tetragonal AgAu4Ca2Ga3 (P-4m2) by ML-r2SCAN → absorptive part of the interband relative permittivity at 1.25 eV 23.7
monoclinic Ag2La8Ru (C2/m) by ML-r2SCAN → absorptive part of the interband relative permittivity at 1.25 eV 37.8